compound	space group	functional	electron band mass [m₀]
Y$_2$MnGeO$_6$	P1	ML-r²SCAN+U	0.60